Estimated by a model fitted to DFT

a film of Sr(111) on β-gallia-structured Ga<sub>2</sub>O<sub>3</sub>(010) was studied in ML-r2SCAN+rVV10 (remark: this method failed a lab check: a work of adhesion's change between two substrates), where its work of separation equals 2.95 J/m2.